Estimates for ideal, clean interfaces

Formula & Method & Ideal work of separation [J/m2] \\
\hline
Zn(0001) [P6$_{3}$/mmc]/Ni$_{5}$Ge$_{3}$(100) [C2] stack & surrogate r2SCAN+rVV10 & 2.6 \\